In place of calculations or measurements, all entries below give a machine-learned model's estimate of what the named method would yield. Some random noise has been added.

Modelling the H interstitial and the S_O substitutional defect on neighbouring sites in α-Al2O3 with ML-estimated HSE06, one finds that the defect binding energy (pair and separate parts all uncharged, positive means bound) is -0.2 eV.
Modelling one W atom in an interstitial position at an interface site in the Ta2C/Si(001) stack (remark: an idealized interface) with ML-estimated r2SCAN, one finds that the segregation energy (final minus initial energy as the dopant leaves the semiconductor interior for the best interface site) is -3.42 eV.
For substitutional As sitting between the ErBi film and the Si(110) surface (remark: an idealized interface), the interface segregation energy (lowest-energy interface site minus semiconductor bulk site) expected from ML-estimated r2SCAN is -1.4 eV.
In the case of ErSb (rock salt) on Si(110) with the Ga-on-Si substitution at the interface (remark: an idealized interface), the segregation energy per dopant atom from ML-estimated r2SCAN is about -0.9 eV.
